ML-HSE06+SOC gives the AlxGa1−xAs (x = 0.625)/InxAl1−xP (x = 0.5625) heterojunction, (001) orientation, at the in-plane lattice constant of Zn0.875Cd0.125Se (remark: this method failed a lab check) a hole barrier from Al0.625Ga0.375As into In0.5625Al0.4375P of 0.39 eV.
ML-HSE06+SOC predicts that the AlAs1−xPx (x = 0.0625)/gallium arsenide heterojunction, (110) orientation, at the in-plane lattice constant of GaP (remark: this method failed a lab check) has a hole barrier from AlAs0.9375P0.0625 into GaAs of -0.64 eV.